A fitted model's guesses (not calculations):

ML-r²SCAN+rVV10 and r²SCAN predicts that BaMgZnP₂ (P3m1, no. 156) has an ω_LO,max of 358 1/cm.

ML-r²SCAN+rVV10 and r²SCAN predicts that NaInBr4 (P212121) has an ω_LO,max of 249 1/cm.

ML-r²SCAN+rVV10 and r²SCAN gives SrAl2Cl8 (I41/acd) an ω_LO,max of 552 1/cm.

ML-r²SCAN+U and r²SCAN+U+rVV10 gives LiO₂ (R3̄m, no. 166) an ω_LO,max of 1069 1/cm.

ML-r²SCAN+U and HSE06 gives ZnBaFe₄O₈ (F4̄3m, no. 216) an ω_LO,max of 665 1/cm.

ML-r²SCAN and r²SCAN+rVV10 gives BeCd₃S₄ (P4̄3m, no. 215) an ω_LO,max of 500 1/cm.

ML-PBEsol+U gives Ba₂MnWO₆ (Fm3̄m, no. 225) an ω_LO,max of 727 1/cm.

ML-r²SCAN and r²SCAN+rVV10 predicts that Tl₂Te₂Ge (I4₁md, no. 109) has an ω_LO,max of 198 1/cm.

ML-r²SCAN+rVV10 and r²SCAN gives PtTiSe₄ (R3, no. 146) an ω_LO,max of 298 1/cm.

ML-r²SCAN and r²SCAN+rVV10 predicts that CsRbSeS (P3m1, no. 156) has an ω_LO,max of 316 1/cm.

ML-r2SCAN gives CsFeMoO₅ (Pnma, no. 62) an ω_LO,max of 976 1/cm.

ML-r²SCAN+U and HSE06 predicts that Sm₂Mn₂O₇ (I4₁/a, no. 88) has an ω_LO,max of 706 1/cm.

ML-r2SCAN gives SrMg₂In₂N₄ (Cm, no. 8) an ω_LO,max of 670 1/cm.

ML-r²SCAN and r²SCAN+rVV10 gives Al₂SbP (I4̄2d, no. 122) an ω_LO,max of 440 1/cm.

ML-r²SCAN and PBEsol+U predicts that BaAc₂MnS₅ (I4/mcm, no. 140) has an ω_LO,max of 371 1/cm.

ML-r²SCAN+U and HSE06 predicts that VFe₄Co₃AgO₁₂ (F4̄3m, no. 216) has an ω_LO,max of 770 1/cm.

ML-r2SCAN predicts that C12H13B2N (P-1) has an ω_LO,max of 3202 1/cm.

ML-r²SCAN+U and HSE06 gives Mn3S2F4 (P42/mnm) an ω_LO,max of 495 1/cm.

ML-r²SCAN and HSE06 predicts that Gd2O2Se (P-3m1) has an ω_LO,max of 531 1/cm.

ML-r2SCAN predicts that AgSbSO2Cl6 (P21/c) has an ω_LO,max of 1220 1/cm.

ML-r2SCAN predicts that Ba₂HoNbSO₉ (P6₃/mmc, no. 194) has an ω_LO,max of 1015 1/cm.

ML-r2SCAN predicts that Ag₂AuRbF₆ (C2/m, no. 12) has an ω_LO,max of 581 1/cm.

ML-r2SCAN predicts that Zn2(SO3)F2 (Pnma) has an ω_LO,max of 1065 1/cm.

ML-r²SCAN+rVV10 and r²SCAN gives Rb2Se2 (P-62m) an ω_LO,max of 198 1/cm.

ML-r²SCAN+U and PBEsol+U predicts that Cs₃NiF₆ (P2₁/c, no. 14) has an ω_LO,max of 532 1/cm.

ML-r²SCAN+rVV10 and r²SCAN gives ZnPoBr₅ (I4̄2d, no. 122) an ω_LO,max of 243 1/cm.

ML-r²SCAN+U+rVV10 and HSE06 gives MgSb₂F₈ (P1̄, no. 2) an ω_LO,max of 627 1/cm.

ML-r²SCAN and r²SCAN+rVV10 predicts that CaSiAs₂ (I4̄2d, no. 122) has an ω_LO,max of 418 1/cm.

ML-r²SCAN+U and HSE06 gives CaGe3(CO3)4 (R32) an ω_LO,max of 1644 1/cm.

ML-r²SCAN and r²SCAN+rVV10 gives NaInCl₄ (P2₁2₁2₁, no. 19) an ω_LO,max of 344 1/cm.

ML-r²SCAN and r²SCAN+rVV10 predicts that La₃YSe₆ (P4̄3m, no. 215) has an ω_LO,max of 222 1/cm.

ML-r²SCAN+U and PBEsol+U predicts that Ra₆Nd₃AlO₁₂ (C2, no. 5) has an ω_LO,max of 689 1/cm.